Learned estimates of DFT results for known or invented materials:

Compound	Space group	Case	Theory	Remark	Transition level above valence band (0/-1) [eV]
LuSc3Se6	P21/m	Lu vacancy	ML-r2SCAN with HSE06 band edges	further charges may be stable	0.02
ScIn3S6	P-31c	N on S's site	ML-r2SCAN+rVV10 with HSE06 band edges	further charges may be stable	0.52
magnesium silicon arsenide	#122	substitutional aluminum impurity at the silicon site	ML-HSE06	further charges may be stable	0.05
wurtz-stannite Ag2CdSiS4	-	substitutional nitrogen impurity at the sulfur site	ML-DD-RSH-CAM	further charges may be stable	1.01